A fitted model's guesses for materials that may not exist:

Compound & Symmetry & Theory & States at Fermi level with spin-orbit coupling [per eV per atom] \\
\hline
CaGa$_{2}$Ni$_{6}$Pt$_{4}$RhZn & C2/m, monoclinic & ML-r²SCAN & 0.7 \\
Pd8Zn2Zr & C2/m & ML-r²SCAN & 0.45 \\
ScIrPtPd & F-43m & ML-r²SCAN & 0.8 \\
Cr$_{4}$N$_{2}$SiSn & P-6m2, hexagonal & ML-r²SCAN & 0.42 \\
NbRhIrCu & F-43m & ML-r²SCAN & 0.19 \\
Sr3Mg15In8Ga3Sn2 & Pmm2 & ML-r²SCAN & 0.28 \\
La$_{3}$Pt$_{4}$Sn$_{4}$ & Immm, orthorhombic & ML-r²SCAN & 0.57 \\
BaNi4Sn8 & I4/mmm & ML-r²SCAN & 0.44 \\
InNiPd$_{2}$Sc$_{4}$ & R-3m, rhombohedral & ML-r²SCAN & 0.59 \\
Ag$_{2}$NiPd$_{3}$ & P-3m1, trigonal & ML-r²SCAN & 0.56 \\
WNbRuRh & Pmmm & ML-r²SCAN & 0.8 \\
La6SbSe3O2 & C2/m & ML-r²SCAN+rVV10 & 0.46 \\
SSe$_{2}$SnY$_{4}$ & P-6m2, hexagonal & ML-r²SCAN & 0.41 \\
Co$_{6}$Cu$_{3}$Mo$_{2}$Zr & P321, trigonal & ML-r²SCAN & 0.56 \\
MgO$_{6}$PtSr$_{2}$ & Fm-3m, cubic & ML-r²SCAN & 0.28 \\
Hf$_{2}$MgPd$_{3}$ & P-3m1, trigonal & ML-r²SCAN & 0.61 \\
Al$_{7}$CrNi$_{7}$ & Pmm2, orthorhombic & ML-r²SCAN & 0.40 \\
Au$_{2}$HfMg & Fm-3m, cubic & ML-r²SCAN & 0.42 \\
Co$_{2}$FePtV & P2$_{1}$/m, monoclinic & ML-r²SCAN & 0.7 \\
Hf$_{2}$Mn$_{3}$P & P6$_{3}$/mmc, hexagonal & ML-r²SCAN & 0.52 \\
GeIrRhZr & I-4m2, tetragonal & ML-r²SCAN & 0.19 \\
Mo$_{4}$Se$_{10}$V & P1, triclinic & ML-r²SCAN+rVV10 & 0.12 \\
AgCa$_{2}$NNi & P4/mmm, tetragonal & ML-r²SCAN & 0.38 \\
NbPtRu & P-4, tetragonal & ML-r²SCAN & 0.7 \\